# Learned estimates of DFT results for known or invented materials

Formula; Symmetry; Method; Remark; Result
Si0.888N0.113:H glass (20 at.% H, 2.330 g/cm3); -; ML-r²SCAN with HSE06's shift; "a learned potential made the glass; this method failed a lab check"; refractive index at 633 nm 3.8
AlPdO2; Cc; ML-r2SCAN meta-GGA; -; elastic constant (C44) 76 GPa